Estimated by a model fitted to DFT

compound & space group & case & method & result \\
\hline
GaAs & F-43m & O migration by the vacancy mechanism, zinc-blende, on As's site, paired with a vacancy of As, charge +2 & ML-r2SCAN & migration barrier 2.48 eV \\
fluorite-type calcium difluoride & - & vacancy-mediated I diffusion on the F sublattice, q=+3 & ML-estimated r2SCAN & migration barrier 2.27 eV \\
alpha-stannous oxide & - & vacancy–Mo complex (V$_{\mathrm{O}}$–Mo$_{\mathrm{Sn}}$) & ML-predicted HSE06 & binding energy (positive if they attract) (Mo_Sn(+2) + v_O(0) → Mo_Sn–v_O(+2)) 0.25 eV \\
argutite (germanium oxide) & - & Si–Fe complex (Si$_{\mathrm{Ge}}$–Fe$_{\mathrm{Ge}}$) & ML-HSE06 & binding energy (positive if they attract) (between neutral defects) 0.17 eV \\